Formula & Symmetry & Method & 589 nm absorption coefficient due to k-conserving transitions [per μm] \\
\hline
Li2SBr6 & C2/c, #15 & ML-r²SCAN+rVV10 shifted to the HSE06 gap & 0.0 \\
SrTcF6 & I4cm & ML-r²SCAN shifted to the HSE06 gap & 0.0 \\
Zn2SiO4 & Pnma & ML-r²SCAN shifted to the HSE06 gap & 0.0 \\
(NO)(BrF5)(NO3) & C2/c, #15 & ML-r²SCAN+rVV10 shifted to the HSE06 gap & 0.0 \\
Cu5Zr3Ti2O15 & Cmm2, #35 & ML-r²SCAN shifted to the HSE06 gap & 0.0 \\
ThHfSi2O8 & I-4m2 & ML-r²SCAN shifted to the HSE06 gap & 0.0 \\
YbB12H12 & P31c, #159 & ML-r²SCAN shifted to the HSE06 gap & 0.1 \\
CsRbSiSeS2 & C2/m, #12 & ML-r²SCAN+rVV10 shifted to the HSE06 gap & 0.0 \\
Y2CrGe2RuO10 & Pc, #7 & ML-r²SCAN+U shifted to the HSE06 gap & 0.2 \\
SrGa2As2 & P2/m, #10 & ML-r²SCAN shifted to the HSE06 gap & 8.4 \\
K(IF5)2(HF2) & I4/mcm, #140 & ML-r²SCAN shifted to the HSE06 gap & 0.0 \\
Bi4S3Se3 & Cm, #8 & ML-r²SCAN+rVV10 shifted to the HSE06 gap & 13.3 \\
AgBaSbCl6 & P312 & ML-r²SCAN+rVV10 shifted to the HSE06 gap & 0.0 \\
Rb2OsCl5F & I4mm & ML-r²SCAN+rVV10 shifted to the HSE06 gap & 0.0 \\
Na2ZnGeBr6 & P4/mmm, #123 & ML-r²SCAN+rVV10 shifted to the HSE06 gap & 0.0 \\
K2Ge3 & Fmmm & ML-r²SCAN+rVV10 shifted to the HSE06 gap & 26.8 \\